Machine-learned estimates follow: all values approximate what the named method would give, and none is a calculation or measurement. Some random noise has been added.

Turning to the Sc(0001)/MgAl2O4(001) (spinel structure) interface with B at 1.70 monolayer coverage (remark: this method failed a lab check: a work of adhesion's change between two substrates), the surrogate r2SCAN+rVV10 work of adhesion (energy per area to part the interface into relaxed surfaces, leaving the impurity where the energy is lower) amounts to 0.8 J/m2.
Result for the Nb(110)-on-A-type sesquioxide-type La2O3(0001) interface carrying a sheet density of 4.3e14 Cl atoms per cm² (remark: not checked against measurements), surrogate r2SCAN level, impurity-modified work of separation: 0.4 J/m².
Note on Ir(001) on IrO2(101) (rutile structure) with 1.2e15 S atoms per square centimetre trapped beneath the film (remark: not checked against measurements): relaxed work of separation with surrogate r2SCAN is 0.3 J/m².
With the surrogate r2SCAN+rVV10 functional, the relaxed film-substrate work of separation for the Al(111)/N-ended Ti3AlN(001) (antiperovskite structure) stack with F at a coverage of 0.42 ML between the layers (remark: this method has passed no lab check, and failed one on pairs that react) works out to 0.8 J/m2.
For Ru(0001)/β-silicon nitride-type Si3N4(10-10) with 12.5 atoms/nm² of F between film and substrate (remark: this method failed its lab check), the film-substrate work of separation (including relaxation, with the impurity remaining on the surface where it is more stable) at the surrogate r2SCAN+rVV10 level of theory is 2.3 J/m².
The surrogate r2SCAN result for the film-substrate work of separation (including relaxation, with the impurity remaining on the surface where it is more stable) of an interface holding Zr at 11.9 atoms per nm² between Sb(0001) and ZnO(10-10) (wurtzite structure) (remark: not checked against measurements) is about 1.76 J/m².
The surrogate r2SCAN+rVV10 number for the impurity-modified work of separation of the W(110)-on-Hf-ended SrHfO3(101) (orthorhombic perovskite structure) interface carrying an amount of O equivalent to 0.89 ML (remark: this method failed a lab check: a work of adhesion's change between two substrates) is about 1.30 J/m2.
For a system consisting of the interface between In(101) and ruthenium diboride-type RuB2(210) containing 6.8 atoms/nm² of S (remark: this method has passed no lab check, and failed one on pairs that react), the surrogate r2SCAN+rVV10 relaxed separation energy per unit area is 1.0 J/m2.
For Rh(111)/Si3N4(0001) (α-silicon nitride structure) with 5.8 atoms of O per square nanometre between film and substrate (remark: not checked against measurements), surrogate r2SCAN gives the separation energy per unit area (after relaxation, impurity kept on the side that minimizes the energy) as about 1.27 J/m².
[surrogate r2SCAN] The work of separation (relaxed, with the impurity staying on whichever surface gives the lower energy) for Pb(111) in contact with baddeleyite-type ZrO2(-111) across an interface containing 7.5e14 atoms/cm² of Al (remark: not checked against measurements) is 0.7 J/m².
For the work of separation (relaxed, with the impurity staying on whichever surface gives the lower energy) for an overlayer of Ag(001) on VC(001) (rock salt structure) with an amount of S equivalent to 0.20 ML at the buried interface (remark: this method has passed no lab check, and failed one on pairs that react), the surrogate r2SCAN+rVV10 value is 0.8 J/m2.
